Estimates, from a fitted model

Columns: ML-estimated thermal conductivity k [W m⁻¹ K⁻¹]; ML-estimated bulk modulus [GPa]; ML-estimated melting temperature [K]; ML-estimated volume per atom [Å³/atom]; ML-estimated Debye temperature [K]
KSc(MoO4)2, 2.77 30 1408 16.5 300
LiY0.82Lu0.18F4, 4.57 80 1106 11.9 410
NaTlS (P4/nmm, No. 129), 0.90 20 821 26 160
BaMn4Zn4As6, 2.42 52 1424 21 270
Ba4B3ErS10, 0.86 38 1424 24 240
Tm11Ir4, 3.22 78 1645 25 170
Cu0.09Li0.36Ag0.5InTe2, 1.03 33 968 32 170
ZrCuI3, 0.76 21 930 32 140